At the ML-r²SCAN+rVV10 with HSE06 band edges level, P-3m1 Ba3MgNb2O9(0001) on P-6m2 InSe(0001) shows a VBM of the film relative to the substrate of 0.43 eV.

According to ML-RPBE, the (112) facet of AgCu₂Y₅ (I4/mcm) has a RPBE ΔE_ads(*N) of -2.55 eV.

According to ML-r²SCAN+U, the Ir–Ni antisite pair in double perovskite IrNiO₆Sr₂ (P2₁/c) (charge: 0) has an antisite pair formation energy (nearby sites) of 2.76 eV.

According to an ML model of a dielectric-dependent hybrid + spin-orbit coupling, a PbTi₀.₂₅Ge₀.₇₅O₃/Ba₀.₅Pb₀.₅Hf₀.₂₅Ge₀.₇₅O₃ heterostructure grown on LSAT(001) (remark: this method failed a lab check) has a VBM of the first layer relative to the second layer of 0.32 eV.

At the ML-r²SCAN level, Ge₃PtTe₄Y₈ (R3̄m) shows an ωp of 1.86 eV.

According to ML-r²SCAN, a LaSb/a-ZrO₂ stack, with 4.5 interfacial O atoms per nm² (remark: a learned potential made the glass; this method failed a lab check) has a metal gate effective work function of 3.78 eV.

According to ML-r²SCAN+rVV10, glassy Ge₀.₀₃Sb₀.₅₅Se₀.₄₂ (remark: a learned potential made the glass) has a Young's modulus of 24.1 GPa.

According to ML-r²SCAN, Al₂SnTa₅ (Fmmm) has a rigidity modulus of 88 GPa.

According to ML-r²SCAN, glassy hafnium zirconium lutetium sodium oxynitride (Zr/(Hf+Zr+Lu+Na) = 0.3, Lu/(Hf+Zr+Lu+Na) = 0.13, Na/(Hf+Zr+Lu+Na) = 0.09, N/(N+O) = 0.29) (remark: a learned potential made the glass) has a static relative permittivity εr of 22.0.

According to ML-r²SCAN, the (210) surface of YCu2Si (Pnma) has a workfunction of 3.82 eV.

According to ML-r²SCAN+rVV10, SrPd₂(111) grown on TaO₂(110) (remark: this method failed a lab check) has a work of separation of 1.72 J/m^2.

At the ML-r²SCAN level, Co2VSe3 (P21/m) shows a bulk elastic modulus of 24.3 GPa.

At the ML-r²SCAN level, CGaPd₂Pt (P4̄2m) shows an electrical resistivity at 300 K of 37.8 μΩ·cm.

According to ML-r²SCAN+rVV10 with HSE06 band edges, CuInS₂(110) deposited on LiB₃O₅(100) has a VBM of the film relative to the substrate of 4.41 eV.

At the ML-r²SCAN level, the (210) facet of Ag₅InMg₂ (Pbam) shows a workfunction of 4.25 eV.

According to ML-r²SCAN+rVV10, BiIn₂S₄ (P4/nnc) has a hole effective mass mp* of 2.37 m_e.